cubic NbRuSb (110) covered by tetragonal AlInAs2 (112) [zincblende (110)] was studied in ML-r2SCAN+rVV10 with HSE06 band edges, where its valence offset (film less substrate) equals -0.47 eV. Within ML-r2SCAN meta-GGA, Y3RhGa2Be3 [P-62m] is found to have a shear modulus of 45.3 GPa. amorphous Si53Al35Sr12 oxide was studied in ML-r2SCAN meta-GGA (remark: a learned potential made the glass), where its estimated gap with tail states equals 4.48 eV. Y2OsI2 [R-3m] was studied in ML-r2SCAN+rVV10, where its formation energy equals -0.94 eV per atom. a Sr2ZnAl2(10-1) slab [C2/m] was studied in ML-GGA-PBEsol, where its surface energy equals 0.66 J/m². HfCrSi [Pnma] was studied in ML-GGA-PBEsol, where its estimated band gap equals 0.00 eV. The Ir_Ni–Ni_Ir double antisite in IrNi3Ge4 [P21/m] (charge: 0) was studied in ML-r2SCAN meta-GGA, where its energy to exchange two nearby atoms equals 0.25 eV. CsYO2 [R-3m] (at 300 K) was studied in ML-r2SCAN meta-GGA, where its isotopically pure lattice thermal conductivity equals 6.4 W/(m K). a B1 NdS (100)/tetragonal GeO2 (110) stack was studied in ML-r2SCAN+rVV10 with HSE06 band edges (remark: this method failed a lab check; 4f levels left out), where its electron barrier equals 0.11 eV. Within ML-r2SCAN on a learned potential's paths, Rh interstitial migration in CaRh2Si2 [I4/mmm] (path: the easiest) is found to have a migration barrier of 1.37 eV. Within ML-r2SCAN meta-GGA, a-ZrO2 with a Cu3Sb metal gate (remark: a learned potential made the glass) is found to have a unrelaxed work of separation of 0.40 J/m². Within ML-r2SCAN with HSE06 band edges, Si at the N position (SiN) in CaBe2N2 [I4/mcm] (remark: further charges may be stable) is found to have a transition level above valence band (0/-1) of 2.45 eV. crystalline Ir3Ni on amorphous SiO2 was studied in ML-r2SCAN meta-GGA (remark: a learned potential made the glass; this method failed a lab check), where its effective work function equals 5.08 eV. Within ML-HSE06 hybrid DFT, the Hf vacancy (VHf) in La2Hf2O7 [Fd-3m] (remark: further charges may be stable) is found to have a transition level above valence band (+1/0) of 1.58 eV. The neutral O vacancy (VO) in K7SrY2B15O30 [R32] (O-rich conditions) was studied in ML-r2SCAN meta-GGA, where its formation energy equals 6.08 eV. Within ML-HSE06 with spin–orbit coupling, In0.375Ga0.625As0.8125Sb0.1875/Al0.3125Ga0.6875P0.125Sb0.875 on GaAs(001) (remark: this method failed a lab check) is found to have an electron barrier from the first layer into the second of 0.42 eV. Within ML-r2SCAN+rVV10, the neutral B vacancy (VB) in C2H4B2O2 [C2/c] (B-rich conditions) is found to have a formation energy of 1.47 eV. Nb0.6Na0.34Sc0.06OxNy glass (N/(N+O) = 0.45) was studied in ML-r2SCAN with HSE06's shift (remark: a learned potential made the glass; this method failed a lab check), where its estimated Tauc gap equals 3.12 eV. SbTe2F6 [P1] was studied in ML-HSE06 hybrid DFT, where its estimated band gap equals 1.25 eV. the InGaAs (93.75% In)/Al0.625Ga0.375As0.625Sb0.375 heterojunction (substrate: InP(110)) was studied in ML-HSE06 with spin–orbit coupling (remark: this method failed a lab check), where its electron barrier from the first layer into the second equals 1.03 eV. Within ML-r2SCAN+rVV10, hexagonal AlB2 (0001) on a cubic BeSe (110) substrate (remark: this method failed a lab check) is found to have a work of separation of 0.52 J/m². Within ML-r2SCAN+rVV10, orthorhombic Ru2Si (100) on a rhombohedral Y6WO12 (10-11) substrate (remark: this method failed a lab check) is found to have a work of separation of 1.94 J/m². The neutral Nb vacancy (VNb) in Tb2Nb3Ge4 [Pnma] (Nb-rich conditions) was studied in ML-r2SCAN meta-GGA, where its formation energy equals 2.56 eV. Y2CuHfO6 [P1] was studied in ML-HSE06 hybrid DFT, where its static dielectric constant equals 17.0.